Machine-learning estimates for real and hypothetical materials

Calculations on a crystalline Ti3HfN4/a-ZrO2 stack, interfacial oxygen 2 nm⁻² with ML-DFT-r2SCAN (remark: a learned potential made the glass; this method failed a lab check) yield an effective work function of 3.95 eV.